Approximate values from a learned model for real and hypothetical materials

Ta3B2S in P63/mmc
functional: ML-r²SCAN
vibrational free energy (50 K): 58.4 meV/atom

ZnInAlTe4 in I-4
functional: ML-r²SCAN
vibrational free energy (50 K): 23.5 meV/atom

LiPd2O3 in R-3m
functional: ML-r²SCAN
vibrational free energy (50 K): 66.6 meV/atom

HgBe3Te4 in P-43m
functional: ML-r²SCAN
vibrational free energy (50 K): 39.7 meV/atom

Li3GaH4Se2I6 in P-1
functional: ML-r2SCAN+rVV10
vibrational free energy (50 K): 68.0 meV/atom

Mg3Fe2Ge3 in P63/mcm
functional: ML-r²SCAN
vibrational free energy (50 K): 34.8 meV/atom

AgBiGeO4 in I-4
functional: ML-r²SCAN
vibrational free energy (50 K): 55.1 meV/atom

K6MnSe4 in P63mc
functional: ML-r2SCAN+rVV10
vibrational free energy (50 K): 20.2 meV/atom